ML estimates for real and hypothetical materials.

* amorphous Zr53Ge37Si10 oxide: ML-DFT (r2SCAN) (remark: a learned potential made the glass) static dielectric constant ε0 14
* amorphous Ag5Se91S4: ML-DFT (r2SCAN) (remark: a learned potential made the glass) static dielectric constant ε0 11
* amorphous Sb23Nb6Ag71: ML-DFT (r2SCAN) (remark: a learned potential made the glass) static dielectric constant ε0 21
* Al₀.₅₄La₀.₂₄Hf₀.₁₇Nb₀.₀₅O₁.₆₃₅ glass: ML-DFT (r2SCAN) (remark: a learned potential made the glass) static dielectric constant ε0 15
* SiYAlOxNy glass (Si:Y:Al = 61:23:16, O:N = 50:50): ML-DFT (r2SCAN) (remark: a learned potential made the glass) static dielectric constant ε0 11
* Hf₀.₄₁Si₀.₄Y₀.₁Zr₀.₀₉O₁.₉₅ glass: ML-DFT (r2SCAN) (remark: a learned potential made the glass) static dielectric constant ε0 12
* amorphous Al37B26Ti22Si15 oxide: ML-DFT (r2SCAN) (remark: a learned potential made the glass) static dielectric constant ε0 8
* SiLaOxNy glass (Si:La = 87:13, O:N = 38:62): ML-DFT (r2SCAN) (remark: a learned potential made the glass) static dielectric constant ε0 10
* As₃₃In₁₈Se₄₃Te₆ glass: ML-DFT (r2SCAN) (remark: a learned potential made the glass) static dielectric constant ε0 17
* amorphous Sb73Mg17Si10 oxide: ML-DFT (r2SCAN) (remark: a learned potential made the glass) static dielectric constant ε0 13
* SiBAlBaOxNy glass (Si:B:Al:Ba = 68:17:9:6, O:N = 58:42): ML-DFT (r2SCAN) (remark: a learned potential made the glass) static dielectric constant ε0 6.5
* Al₀.₄Sn₀.₂₈Si₀.₂₁Ga₀.₁₁O₁.₇₄₅ glass: ML-DFT (r2SCAN) (remark: a learned potential made the glass) static dielectric constant ε0 9